# Values estimated by a neural network (not simulated directly)

[ML-DFT-PBEsol] Ti3ZnC4 (space group C2/m, monoclinic), neutral point defect v_C, C-rich: formation enthalpy = -0.11 eV
[ML-DFT-r2SCAN] double perovskite Ba2YbTaO6: hole effective mass mh* = 3.23 mₑ
[ML-DFT-r2SCAN] Cs10In3Sb3 (space group P-62m, hexagonal), (10-12) surface plane: workfunction = 1.78 eV
[ML-DFT-r2SCAN] Sr3Au on amorphous SiO2 (remark: a learned potential made the glass): work of separation W_sep without relaxation = 2.56 J m⁻²